Machine-learning estimates, not calculations

## Al₂O₃ (space group R3̄c, no. 167), diffusion of Al-site Ni via Al vacancies, corundum, charge state -2
ML-DFT-r2SCAN results
migration barrier: 2.49 eV

## HfO₂ (space group Pca2₁, no. 29), pair made of a Re dopant on a Hf site and a K dopant on a Hf site
ML-DFT-HSE06 results
binding energy (positive if they attract) (between neutral defects): 6.38 eV

## Si (space group Fd3̄m, no. 227), diffusion of Si-site Fe via Si vacancies, diamond-cubic, charge state -1
ML-estimated DFT-r2SCAN results
migration barrier: 1.29 eV

## α-quartz SiO₂, pair made of interstitial Na and a P dopant on an O site
ML-predicted DFT-HSE06 results
binding energy (positive if they attract) (P_O(-1) + Na_i(+1) → P_O–Na_i(0)): 1.48 eV

## SiC (space group F4̄3m, no. 216), interstitial Fe (Feᵢ) diffusion, 3C, charge state +3
surrogate DFT-r2SCAN results
migration barrier: 3.05 eV

## monoclinic ZrO₂, pair made of interstitial H and an Ag dopant on a Zr site
ML-predicted DFT-HSE06 results
binding energy (positive if they attract) (Ag_Zr(-1) + H_i(+1) → Ag_Zr–H_i(0)): 0.84 eV